an ML model of a learned potential predicts that a-Ge12Sb3S85 has a density of 2.3 g cm⁻³.
ML-r²SCAN+rVV10 with HSE06 band edges predicts that KCl (100) covered by NiTiO3 (0001) has a valence band step from KCl to NiTiO3 of 1.3 eV.